Crystal	Space group	Method	Interband ε2 (0.75 eV)
Zr₆ZnIn	Pm3̄	ML-DFT-r2SCAN	73
Ni₂CuGa	P6₃/mmc	ML-DFT-r2SCAN	35.2
Sc7In3N2	Cmmm	ML-DFT-r2SCAN	17.2
La₈CoRh₂Cu	P2/m	ML-DFT-r2SCAN	42.7
SrCa2MgZn4	R-3m	ML-DFT-r2SCAN	57
Y₂AlGa	Cmcm	ML-DFT-r2SCAN	32.5
V₄HfAu₇	P3̄m1	ML-DFT-r2SCAN	44.8
BaSc₂Sn	Cmcm	ML-DFT-r2SCAN	19.4